# Properties predicted by machine learning for known or invented materials (not calculations)

ML-r²SCAN predicts that tetragonal TiBi2Mo3 [P4/mmm] has an elastic constant C13 of 37 GPa. ML-r²SCAN predicts that hexagonal Cr6PtBi2 [P-62m] has an elastic constant C13 of 50 GPa. ML-r²SCAN gives trigonal Zn3Ga3Fe4Sb3W3 [P-31m] an elastic constant C13 of 52 GPa. ML-r²SCAN predicts that La6Ag2Au [P-3m1] has an elastic constant C13 of 29 GPa.